# Machine-learning estimates (not first-principles results)

Calculations on the Nb2BaRb2O7 (001) surface [I4/mmm] with ML-r²SCAN yield an ionization potential of 3.72 eV.